{"compound": "Mn2Pd3Ag", "space_group": "P4/mmm", "method": "ML-r2SCAN meta-GGA", "ΔH_f [eV/atom]": -0.4}